Crystal	Method	Remark	Ec − EF at the interface [eV]
Cmcm CrB(111) on R-3c IrF3(0001)	ML-r2SCAN+rVV10 with HSE06 band edges	this method failed a lab check	1.99
P63/mmc PdTe(0001) on P2/c InNbO4(010)	ML-r2SCAN+rVV10 with HSE06 band edges	this method failed a lab check	2.11
TiH2(112)/GeAsSe(001)	ML-r2SCAN+rVV10 with HSE06 band edges	this method failed a lab check	0.98
Fm-3m Cu(100) on Fm-3m SrS(100)	ML-r2SCAN+rVV10 with HSE06 band edges	this method failed a lab check	0.79
P63/mmc Ta2GaC(0001) on Fm-3m MgO(100), fit 2	ML-r2SCAN+rVV10 with HSE06 band edges	this method failed a lab check	2.89
PtSi(011)/KNbO3(010)	ML-r2SCAN+rVV10 with HSE06 band edges	this method failed a lab check	-0.21
Ta2Ni(101)/La2TiO5(100)	ML-r2SCAN+rVV10 with HSE06 band edges	this method failed a lab check	0.83
Ta2C(10-10)/hexagonal MoS2(0001)	ML-r2SCAN+rVV10 with HSE06 band edges	this method failed a lab check	0.60
ScPt3(100)/CdF2(110), fit 3	ML-r2SCAN+rVV10 with HSE06 band edges	this method failed a lab check	0.10
Ti2AlC(0001)/Ag3AsS3(11-20)	ML-r2SCAN+rVV10 with HSE06 band edges	this method failed a lab check	1.17
Zn(0001)/YTaO4(001)	ML-r2SCAN+rVV10 with HSE06 band edges	this method failed a lab check	0.76
Sr2Nb5O9(001)/InTaO4(11-1)	ML-r2SCAN+rVV10 with HSE06 band edges	this method failed a lab check	1.07
SiTe2(0001)/tetragonal PbTiO3(100)	ML-r2SCAN+rVV10 with HSE06 band edges	this method failed a lab check	2.08
P63/mmc Ti2AlC(0001) on P-3m1 CaCd2P2(0001)	ML-r2SCAN+rVV10 with HSE06 band edges	this method failed a lab check	0.50
LaS(100)/GaAs(111)B	ML-r2SCAN+rVV10 with HSE06 band edges	this method failed a lab check	0.68
Nb(110)/AgSbF6(110)	ML-r2SCAN+rVV10 with HSE06 band edges	this method failed a lab check	0.24
AuZn(110)/Ba3MgNb2O9(11-20)	ML-r2SCAN+rVV10 with HSE06 band edges	this method failed a lab check	0.61
V(110)/Bi2O2Se(101)	ML-r2SCAN+rVV10 with HSE06 band edges	this method failed a lab check	-0.72
MoP(10-10)/Sc2O2S(0001)	ML-r2SCAN+rVV10 with HSE06 band edges	this method failed a lab check	1.37
Ti3O(0001)/Rb2O(111)	ML-r2SCAN+rVV10 with HSE06 band edges	this method failed a lab check	1.98
ScB12(110)/HfS2(0001)	ML-r2SCAN+rVV10 with HSE06 band edges	this method failed a lab check	0.22
Sn(100)/Cs2PbCl6(100)	ML-r2SCAN+rVV10 with HSE06 band edges	this method failed a lab check	0.40
P63/mmc PdTe(10-10) on Pnma SrY2O4(001)	ML-r2SCAN+rVV10 with HSE06 band edges	this method failed a lab check	2.84
Cr2AlC(0001)/Na2Te(110)	ML-r2SCAN+rVV10 with HSE06 band edges	this method failed a lab check	0.15
SrSn2As2(0001)/GaPO4(0001)	ML-r2SCAN+rVV10 with HSE06 band edges	this method failed a lab check	2.27
SiTe2(10-10)/Mg2SiO4(010)	ML-r2SCAN+rVV10 with HSE06 band edges	this method failed a lab check	3.57
Pm-3m YbPd(110) on I41/amd Mg2NF(001)	ML-r2SCAN+rVV10 with HSE06 band edges	this method failed a lab check	1.27
Fm-3m Pb(111) on P-3m1 HfS2(0001)	ML-r2SCAN+rVV10 with HSE06 band edges	this method failed a lab check	0.26
Al(100)/ZnGeAs2(100)	ML-r2SCAN+rVV10 with HSE06 band edges	this method failed a lab check	0.68
I41md NbP(101) on Pnnm CaCl2(110)	ML-r2SCAN+rVV10 with HSE06 band edges	this method failed a lab check	2.68
Tm(10-10)/AgLaOS(102)	ML-r2SCAN+rVV10 with HSE06 band edges	this method failed a lab check; 4f levels left out	0.19
Ti(0001)/CdBr2(0001) [4H polytype], fit 2	ML-r2SCAN+rVV10 with HSE06 band edges	this method failed a lab check	0.38